These calculated values have been blurred a little, so none is exact

Task: estimate the approximate HSE06 result for a vacancy of La next to a vacancy of O in hexagonal La2O3 [P-3m1] (remark: the host may rearrange around v_La–v_O(+1)).
Answer: (1+/1-) transition level above the valence band 0.86 eV

Q: What does approximate HSE06 give for Ga on Ge's site next to a vacancy of Ge in diamond-cubic Ge [Fd-3m]?
A: The (2-/3-) triple acceptor level above the valence band is 0.54 eV.

Q: What does approximate HSE06 give for a pair made of a niobium-for-zirconium substitution and a chlorine-for-oxygen substitution ($\mathrm{Nb_{Zr}}$–$\mathrm{Cl_{O}}$) in baddeleyite (zirconium dioxide)?
A: The (4+/2+) transition level above the valence band is 0.46 eV.

Task: estimate the approximate HSE06 result for Ge on Al's site next to N on O's site in α-Al2O3 [R-3c].
Answer: (2+/1+) double donor level above the valence band 1.03 eV

Task: estimate the approximate HSE06 result for a pair made of a nitrogen-for-oxygen substitution and a fluorine-for-oxygen substitution ($\mathrm{N_{O}}$–$\mathrm{F_{O}}$) in zircon (ZrSiO$_{4}$).
Answer: (1+/0) donor level above the valence band 2.64 eV

Q: What does approximate HSE06 give for a pair made of a silicon-for-scandium substitution and a silicon-for-scandium substitution ($\mathrm{Si_{Sc}}$–$\mathrm{Si_{Sc}}$) in bixbyite scandia?
A: The (2+/0) transition level above the valence band is 5.25 eV.

Task: estimate the approximate HSE06 result for a pair made of the lithium interstitial and a sulfur-for-oxygen substitution ($\mathrm{Li_{i}}$–$\mathrm{S_{O}}$) in monoclinic hafnia (remark: S_O–Li_i(+5) may not be converged; a level of S_O–Li_i may be missing).
Answer: (5+/3+) transition level above the valence band 1.37 eV

Task: estimate the approximate HSE06 result for Al on Mg's site next to N on O's site in MgO [Fm-3m].
Answer: (1+/0) donor level above the valence band 1.75 eV

Q: What does approximate HSE06 give for a pair made of a sulfur-for-oxygen substitution and an iron-for-gallium substitution ($\mathrm{S_{O}}$–$\mathrm{Fe_{Ga}}$) in β-gallium(III) oxide (remark: Fe_Ga–S_O(+6) may not be converged; Fe_Ga–S_O(+5) may not be converged; the host may rearrange around Fe_Ga–S_O(+5); the host may rearrange around Fe_Ga–S_O(+6))?
A: The (6+/5+) transition level above the valence band is 0.74 eV.

Q: What does approximate HSE06 give for Si on As's site next to a vacancy of As in zinc-blende GaAs [F-43m]?
A: The (2+/0) transition level above the valence band is 0.2 eV.

Q: What does approximate HSE06 give for Si on Hf's site next to W on Hf's site in HfZrO4 [Pc] (an ordered alloy)?
A: The (3+/2+) triple donor level above the valence band is 1.15 eV.

Q: What does approximate HSE06 give for a pair made of a zirconium-for-aluminum substitution and a germanium-for-aluminum substitution ($\mathrm{Zr_{Al}}$–$\mathrm{Ge_{Al}}$) in aluminum nitride?
A: The (0/1-) acceptor level above the valence band is 4.52 eV.

Q: What does approximate HSE06 give for a pair made of the lithium interstitial and a carbon-for-silicon substitution ($\mathrm{Li_{i}}$–$\mathrm{C_{Si}}$) in α-quartz silicon dioxide [P3$_{2}$21, trigonal] (remark: C_Si–Li_i can rearrange into a lower defect)?
A: The (0/1-) acceptor level above the valence band is 5.75 eV.

Q: What does approximate HSE06 give for Ge on Si's site next to a vacancy of Si in 4H-SiC [P63mc] (remark: Ge_Si–v_Si(0) can rearrange into a lower defect; Ge_Si–v_Si can rearrange into a lower defect)?
A: The (0/1-) acceptor level above the valence band is 1.89 eV.

Task: estimate the approximate HSE06 result for a pair made of a vacant silicon site and a phosphorus-for-silicon substitution ($\mathrm{Va_{Si}}$–$\mathrm{P_{Si}}$) in zinc blende SiGe [F$\bar{4}$3m, cubic] (ordered arrangement of the alloy atoms) (remark: P_Si–v_Si(-1) can rearrange into a lower defect; P_Si–v_Si can rearrange into a lower defect).
Answer: (0/1-) acceptor level above the valence band 0.19 eV